Machine-learned estimates follow: all values approximate what the named method would give, and none is a calculation or measurement. Some random noise has been added.

Question: For the In2Ga2V cluster in Si-I, what is the cluster binding energy (isolated neutral vacancy and dopants minus the neutral cluster) in surrogate HSE06? Answer: 6.5 eV.
Evaluating the best-site segregation energy (interface minus semiconductor interior) for the Nb_i defect at the interface of amorphous ZrO₁.₇₁N₀.₁₉ on SiGe₃(001) (remark: an idealized interface; a learned potential made the glass) with surrogate r2SCAN gives -3.8 eV.
This section concerns GdSi (FeB type) on Ge(110) with the Mn_i defect at the interface (remark: an idealized interface), whose interfacial dopant segregation energy in surrogate r2SCAN is about -3.8 eV.
Applied to a defect pair of an Al interstitial defect and the O self-interstitial in C-type yttrium oxide, surrogate HSE06 gives the binding energy for neutral defects (isolated defects minus complex) as 5.5 eV.
For Zr₃Cu₄Si₂ on Si(110) with substitutional P at the interface (remark: an idealized interface), the interfacial segregation energy (energy at the preferred interface site, taking the semiconductor interior as zero) at the surrogate r2SCAN level of theory is -0.9 eV.
The table lists the surrogate r2SCAN relaxed adhesion energy (work per area to split the interface, minimized over which surface keeps the impurity) for Au(001) on TiN(001) with 10.0 atoms of B per square nanometre where the two meet (remark: not checked against measurements) as 1.3 J m⁻².
The surrogate r2SCAN segregation energy per atom (most stable interface position minus a position inside the semiconductor) for one Sb atom in place of a host Ge atom located at the Ge(110)/LaGe (relaxed from COD 7222537) boundary (remark: an idealized interface) is -1.2 eV.
In this work, the segregation energy (negative when the best interface site is more stable than a site inside the semiconductor) for a single B interstitial at an interface site in the Ti/SiGe(110) stack (remark: an idealized interface) at the surrogate r2SCAN level is about -2.9 eV.
Q: What is the surrogate HSE06 binding energy Eb for neutral defects (> 0 is attractive) for an interstitial Ag atom next to a La vacancy in rhombohedral perovskite AlLaO3? A: about 9.3 eV.
Our surrogate HSE06 estimate of the binding energy for neutral defects (positive means attraction) for the hydrogen–cobalt complex (H(i)–Co(Si)) in zinc-blende SiGe (long-range-ordered alloy) is about 2.39 eV.
